# Surrogate-model predictions for known or invented materials (not first-principles results)

Calculations on N on O's site in Zn2TiO4 in P4322 (in the growth that favours it most) with ML-r²SCAN with HSE06 band edges (remark: further charges may be stable) yield a defect formation energy at the valence band maximum (q = -1) of 4.2 eV.